Crystal & Symmetry & System & Method & Remark & Result \\
\hline
HfTe₂ contact to ML ZrS₃ & - & - & ML-r2SCAN+rVV10 with HSE06 band edges & this method failed a lab check & Φ_Bn 0.3 eV \\
FeIn₃Ru₄(GaO₃)₈ & P-1, triclinic & v_O[0] defect, oxygen chemical potential at its upper limit & ML-r2SCAN & - & formation energy E_f 4.0 eV \\
crystalline HfNbN₂/a-HfO₂, with 4.5 interfacial O atoms per nm² & - & - & ML-r2SCAN & a learned potential made the glass; this method failed a lab check & EWF 4.4 eV \\
Fm-3m SrS(100) on F-43m GaAs(111)B & - & - & ML-r2SCAN+rVV10 with HSE06 band edges & - & valence band offset ΔE_v (positive if lower in GaAs) -1.8 eV \\
La₂₄Co₃Pd₂Ru₃Se₄ & P2/m, monoclinic & (010) slab & ML-r2SCAN & - & E_surf 0.7 J/m² \\
β-AlGa₀.₇₅In₀.₂₅O₃–β-Ga₁.₇₅In₀.₂₅O₃ heterointerface, (−201) orientation, at the in-plane lattice constant of β-AlGaO₃ & - & - & an ML model of a dielectric-dependent hybrid+SOC & this method failed a lab check & conduction band offset ΔE_c (positive if lower in β-AlIn₀.₂₅Ga₀.₇₅O₃) -0.7 eV \\
K in Ag at 450 K & - & - & ML-r2SCAN & - & ΔG_seg (bulk → GB) -0.9 eV \\
Ti₂CCl₂ contact to ML Sb₂Te₃ & - & - & ML-r2SCAN+rVV10 & - & unrelaxed work of adhesion 0.2 J/m² \\
SmSbS3 & Pnma & (001) surface, from the bulk band edges & ML-r2SCAN & 4f levels left out & ionization potential (IP) 5.9 eV \\
Ra₆Si₅TiO₁₈ & C2/m, monoclinic & - & ML-r2SCAN & - & high-frequency dielectric constant 3.1 \\
Zr₄Sn₅AsP₆ & Immm, orthorhombic & - & ML-r2SCAN & - & electrical resistivity at 300 K 33 μΩ-cm \\
CoZn4P4 & P1 & - & ML-r2SCAN & - & incompressibility 90 GPa \\